Estimates, from a fitted model

Columns: ML-estimated Debye characteristic temperature [kelvin]; ML-estimated elastic modulus E [GPa]; ML-estimated enthalpy of formation [eV per atom]; ML-estimated thermal conductivity [W/(m K)]
Ni0.85V1.8P0.2Se4 | 261, 89, -0.73, 2.3
Si2Sn | 387, 110, 0.04, 35
Si2Ir2TeSb | 324, 204, -0.50, 9
Mn2.02V1.076Al0.8588Ga0.0452 | 500, 200, -0.33, 15
C0.85Ru0.15 | 765, 332, 0.22, 62
Ga2Sb | 215, 64, -0.08, 29
AgS2Y | 244, 60, -1.6, 1.2
SnAg2Ba | 163, 44.7, -0.40, 11